Estimated by a model fitted to DFT

At the ML-predicted r2SCAN+rVV10 level, tetragonal Tb$_{2}$O$_{2}$Te(101) covered by W(110) (Im-3m) (remark: this method failed a lab check: work of separation) shows a work of interfacial separation of 1.63 J m-2.